Estimated by a model fitted to DFT

compound; functional; remark; result
Fm-3m PtSn2(111) on F-43m ZnSe(111)B; estimated r2SCAN+rVV10; this method failed a lab check: work of separation; interface separation energy 0.89 J/m^2
Fm-3m ThN(100) on P42/nmc HfO2(100); estimated r2SCAN+rVV10; this method failed a lab check: work of separation; interface separation energy 1.64 J/m^2
orthorhombic YSi(010)/orthorhombic Ti6Ge5(011) stack; estimated r2SCAN+rVV10; -; interface separation energy 2.18 J/m^2
R-3m RbLuSe2(10-14) on R-3m MgAl2Se4(0001); estimated r2SCAN+rVV10; -; interface separation energy 0.22 J/m^2
B1 TbTe(100)/tetragonal AgAlSe2(101) stack; estimated r2SCAN+rVV10; this method failed a lab check: work of separation; interface separation energy 0.86 J/m^2
tetragonal Nb4O5(100)/cubic Ar(100) stack; estimated r2SCAN+rVV10; this method failed a lab check: work of separation; interface separation energy 0.35 J/m^2
layered boron nitride-structured BN(0001) with a Na(110) overlayer; estimated r2SCAN+rVV10; this method failed its lab check; work of interfacial separation per unit area 0.19 J/m^2
monoclinic Pd7Se2(10-1)/tetragonal MoO2(001) stack; estimated r2SCAN+rVV10; -; interface separation energy 1.62 J/m^2
NaCl-type NaI(100)/tetragonal BAsO4(100) stack; estimated r2SCAN+rVV10; -; interface separation energy 0.24 J/m^2
Cmcm ZrGe2(001) on Fm-3m ScS(100); estimated r2SCAN+rVV10; -; interface separation energy 1.46 J/m^2
CuZn(110) on CaTiO3(100) (orthorhombic perovskite structure); estimated r2SCAN+rVV10; this method failed a lab check: a work of adhesion's change between two substrates; work of interfacial separation per unit area 0.91 J/m^2
orthorhombic BiNbO4(100)/tetragonal Zr3GeO8(101) stack; estimated r2SCAN+rVV10; -; interface separation energy 1.92 J/m^2
monoclinic Pt5Se4(001)/orthorhombic AlTaO4(010) stack; estimated r2SCAN+rVV10; this method failed a lab check: work of separation; interface separation energy 0.51 J/m^2
B2 YbIn(110)/tetragonal CuGaS2(101) stack; estimated r2SCAN+rVV10; this method failed a lab check: work of separation; interface separation energy 1.61 J/m^2
Fm-3m ThN(111) on C2/c ZrMo2O8(20-1); estimated r2SCAN+rVV10; this method failed a lab check: work of separation; interface separation energy 4.36 J/m^2
hexagonal Hf(0001)/body-centered cubic Nb(110) stack; estimated r2SCAN+rVV10; -; interface separation energy 4.13 J/m^2
P-3m1 Zr5Te6(11-20) on Pnma YAlO3(001); estimated r2SCAN+rVV10; this method failed a lab check: work of separation; interface separation energy 1.22 J/m^2
Pm-3m Ni3Si(111) on Pnma ThSe2(101); estimated r2SCAN+rVV10; this method failed a lab check: work of separation; interface separation energy 1.69 J/m^2
cubic AlP(110)/tetragonal CuAlS2(110) stack; estimated r2SCAN+rVV10; -; interface separation energy 1.86 J/m^2
orthorhombic MgGeN2(010)/monoclinic HfZrO4(10-2) [ferroelectric hafnia (210)] stack; estimated r2SCAN+rVV10; -; interface separation energy 1.6 J/m^2
Fd-3m YRh2(111) on R-3 CaSnO3(01-12); estimated r2SCAN+rVV10; this method failed a lab check: work of separation; interface separation energy 2.07 J/m^2
TiAl3-type NbGa3(001)/cubic Cu3Au(100) stack; estimated r2SCAN+rVV10; -; interface separation energy 4.05 J/m^2
orthorhombic BaPdS2(110)/cubic AlP(110) stack; estimated r2SCAN+rVV10; -; interface separation energy 0.6 J/m^2
orthorhombic Cu3Sn(100)/cubic CoAl(111) stack; estimated r2SCAN+rVV10; -; interface separation energy 3.43 J/m^2